Estimated by a model fitted to DFT

Within surrogate HSE06, the Sr_Hf-V_Hf pair in Hf0.5Zr0.5O2 in hafnia's polar orthorhombic form, with Hf and Zr in alternate (001) planes is found to have a binding energy (attraction positive) for Sr_Hf(-2) + v_Hf(0) → Sr_Hf–v_Hf(-2) of 1.12 eV.
Within ML-predicted HSE06, Be replacing a Ga atom paired with substitutional F on the As sublattice in ZB GaAs is found to have a binding energy of the complex formed via Be_Ga(-1) + F_As(0) → Be_Ga–F_As(-1) of 0.52 eV.
A nearest-neighbor pair of interstitial H and Mg replacing a Hf atom in hafnon (HfSiO4) was studied in ML-estimated HSE06, where its binding energy evaluated at the conduction band's bottom equals -0.81 eV.
Within ML-estimated HSE06, the Ga_O substitutional defect in the first coordination shell of one In atom in place of a host Al atom in α-Al2O3 is found to have a binding energy of the complex formed via Ga_O(-1) + In_Al(0) → Ga_O–In_Al(-1) of 0.49 eV.
Within estimated HSE06, a nearest-neighbor pair of Li replacing a Si atom and substitutional B on the C sublattice in 3C-SiC (remark: shallow levels aren't counted) is found to have a +1/0 level relative to the VBM of 0.39 eV.
Within surrogate HSE06, Cu at an interstitial site immediately neighbouring one Zn atom in place of a host Ga atom in wurtzite GaN is found to have a pair binding energy at total charge +1 of 1.49 eV.
F on O's site next to interstitial Cu in monoclinic ZrO2 was studied in surrogate HSE06 (remark: shallow levels aren't counted), where its energy of the +3/+2 transition above the valence band top equals 2.1 eV.
Within ML-predicted HSE06, Mn on the Al sublattice adjacent to a single N interstitial in 2H-AlN is found to have an energy released by the reaction Mn_Al(+1) + N_i(+1) → Mn_Al–N_i(+2) of 0.35 eV.
Within surrogate HSE06, the Be_i-Na_i complex in bulk 2H-WSe2 is found to have a binding energy (positive if they attract) (Fermi level at mid-gap) of -0.45 eV.
Within ML-predicted HSE06, the 1NN complex of Sr occupying one Hf site with the Ni_i defect in ferroelectric orthorhombic HfO2 (remark: shallow levels aren't counted) is found to have an energy of the -2/-3 transition above the valence band top of 5.61 eV.
Pd on Si's site next to interstitial Cr in diamond cubic Si (space group Fd-3m) was studied in ML-estimated HSE06, where its pair binding energy (Pd_Si(-1) + Cr_i(+1) → Pd_Si–Cr_i(0)) equals 1.36 eV.
Cl on N's site next to interstitial H in c-BN was studied in surrogate HSE06, where its fixed-charge binding energy (q = +1) equals 2.98 eV.
Within ML-HSE06, a nearest-neighbor pair of substitutional copper on the indium sublattice and carbon substituting for phosphorus in zinc-blende InP (space group F-43m) (remark: shallow levels aren't counted) is found to have a -1/-2 level below the conduction band minimum of 0.74 eV.
The +1 state of interstitial Co in ZnO (wurtzite) was studied in ML-estimated r2SCAN, where its hopping barrier for long-range diffusion equals 0.77 eV.
Within surrogate HSE06, La on In's site next to Ti on In's site in CuAu-I ordered InGaAs2 (an ordered alloy) is found to have an energy lowering upon pairing, La_In(0) + Ti_In(+1) → La_In–Ti_In(+1) of 0.07 eV.
Cu substituting for Ga immediately neighbouring the Ge-on-Ga substitution in beta-Ga2O3 was studied in ML-predicted HSE06 (remark: shallow levels aren't counted), where its transition level above valence band (0/-1) equals 2.45 eV.